crystal	theory	unrelaxed work of separation W<sub>sep</sub> [J/m2]
Cu<sub>3</sub>Au(111)/monolayer MoSSe (Se side down)	ML-r2SCAN+rVV10	0.75
Rh(100)/monolayer GaSe	ML-r2SCAN+rVV10	1.29
Ni(111)/monolayer HfSe<sub>2</sub>	ML-r2SCAN+rVV10	1.13
Ta<sub>2</sub>Se/monolayer HfSe<sub>2</sub>	ML-r2SCAN+rVV10	0.38